Machine-learning estimates, not calculations

TaRu (110)/TiW (100) [bcc (100)]
functional: ML-estimated r²SCAN+rVV10
work of separation: 4.8 J/m²

Ti$_2$O (0001)/InGaO$_3$ (0001)
functional: ML-estimated r²SCAN+rVV10
remark: this method failed a lab check: work of separation
work of separation: 4.47 J/m²